These calculated values have been blurred a little, so none is exact

Crystal, Symmetry, System, Method, Remark, Result
wurtzite AlN, -, nearest-neighbour configuration of Ti substituting for Al and one Li atom in place of a host Al atom, approximate HSE06, -, transition level above valence band (0/-1) 1.51 eV
wurtzite GaN, -, nearest-neighbour pair of substitutional S on the N site and Cd occupying one Ga site, approximate HSE06, -, thermodynamic charge transition level (+1/0) from the valence band 0.11 eV
α-quartz SiO2, P3221, complex of Hf on the Si site and a Hf atom occupying a Si site, approximate HSE06, -, energy released by the reaction Hf_Si(0) + Hf_Si(0) + h⁺ → Hf_Si–Hf_Si(+1) -0.24 eV
HfZrO4, Pc, "C on O's site next to N on O's site, an ordered alloy", approximate HSE06, a level of C_O–N_O may be missing, position of the -1/-3 level above the VBM 3.88 eV
diamond cubic Si, -, nearest-neighbour pair of C at an interstitial site and Au substituting for Si, approximate HSE06, Au_Si–C_i(-1) can rearrange into a lower defect; Au_Si–C_i can rearrange into a lower defect, transition level above valence band (0/-1) 0.49 eV
monoclinic HfO2, -, Li interstitial and Sr at a site normally held by Hf side by side, approximate HSE06, at or just beyond a band edge in HSE06, "-1/-2 level, VBM-referenced 6.18 eV"
bixbyite In2O3, Ia-3, Mg at a site normally held by In paired with Ti on the In sublattice at nearest-neighbour distance, approximate HSE06, the host may rearrange around Mg_In–Ti_In(+2), location of ε(+2/+1) above the valence band edge 0.58 eV
α-Al2O3, -, La occupying one Al site as a nearest neighbour of a vacant O site, approximate HSE06, -, binding energy evaluated at the conduction band's bottom 2.42 eV